Surrogate-model predictions

Formula	Method	Remark	Work of separation [J/m²]
NbAu2(11-20) covered by Ti2AlC(0001)	surrogate r²SCAN+rVV10	-	4.8
Bi2GeO5(100) covered by Zr2InN(0001)	surrogate r²SCAN+rVV10	this method failed a lab check: work of separation	4.7
SrPd2(111) covered by Zr2InN(0001)	surrogate r²SCAN+rVV10	-	2.4
SrCu2O2(100) covered by bcc W(110)	surrogate r²SCAN+rVV10	this method failed a lab check: work of separation	2.1
Ir3Si(110) covered by NbAu2(11-20)	surrogate r²SCAN+rVV10	-	4.9
I41/amd Mo2N(001) on P4/nmm SrTiN2(001)	surrogate r²SCAN+rVV10	this method failed a lab check: work of separation	1.2
Pm-3m PrHg(111) on P-3m1 SrMg2N2(0001)	surrogate r²SCAN+rVV10	this method failed a lab check: work of separation	1.3
SiS2(010) covered by IrSi(011)	surrogate r²SCAN+rVV10	this method failed a lab check: work of separation	0.3
Ru2Si(001) covered by TaIr3(110)	surrogate r²SCAN+rVV10	-	6.1
BaZnOS(110) covered by Ti2GaN(10-10)	surrogate r²SCAN+rVV10	this method failed a lab check: work of separation	1.9
Si3Ge(210) [diamond structure (310)] covered by CaAl4O7(100)	surrogate r²SCAN+rVV10	-	1.5
CuPd(110) deposited on rutile-type IrO2(101)	surrogate r²SCAN+rVV10	this method has passed no lab check, and failed one on pairs that react	2.2
NbB2(11-20) covered by ScB2(11-20)	surrogate r²SCAN+rVV10	-	3.5
BaGeF6(01-12) covered by TaP(103)	surrogate r²SCAN+rVV10	this method failed a lab check: work of separation	0.8
Ti(10-10) covered by CrB4(100)	surrogate r²SCAN+rVV10	-	7
Pt(001) deposited on M′-fergusonite-type YTaO4(010)	surrogate r²SCAN+rVV10	this method failed a lab check: a work of adhesion's change between two substrates	0.9
Mo(110) covered by CoGe(001)	surrogate r²SCAN+rVV10	-	4.3
PdTe(0001) covered by LaCu2(10-11)	surrogate r²SCAN+rVV10	-	2.4
Im-3m W(111) on Fm-3m Na2O(110)	surrogate r²SCAN+rVV10	this method failed a lab check: work of separation	2.5
Cu3Au(111) on SrMoO4(001) (scheelite structure)	surrogate r²SCAN+rVV10	this method failed a lab check: a work of adhesion's change between two substrates	0.6
Pt(001) deposited on orthorhombic perovskite-type LaGaO3(100)	surrogate r²SCAN+rVV10	this method failed a lab check: a work of adhesion's change between two substrates	1.8
BeTe(111)A covered by Be(0001)	surrogate r²SCAN+rVV10	this method failed a lab check: work of separation	0.9
PtSi(011) covered by MnPd(101)	surrogate r²SCAN+rVV10	-	2.8
P42/ncm AuBr(001) on F-43m CdS(100)	surrogate r²SCAN+rVV10	-	0.3